# A fitted model's guesses for real and hypothetical materials

Ca₂GdTaO₆ double perovskite / ML-r2SCAN / single-crystal elastic constant C12 112 GPa
ZnIn2O4 (space group P42nm) / ML-GW (G0W0@r2SCAN) / estimated min. direct gap (incl. SOC) 2.70 eV
Fr₇Mg₄B₂Sb₃As₄ (space group P3̄1m, #162) / ML-r2SCAN+rVV10 / phonon contribution to the Helmholtz free energy (T = 200 K) -11.6 meV atom⁻¹
Sc₆Os₆Zn₁₆Al (space group Fm3̄m, #225) / ML-r2SCAN / D(EF) 0.422 per eV per atom